# Predictions of a model fitted to DFT for possibly hypothetical materials

Q: What does ML-DFT-r2SCAN give for AgPd6Sb (P4/mmm)?
A: The CIELAB lightness L* is 82.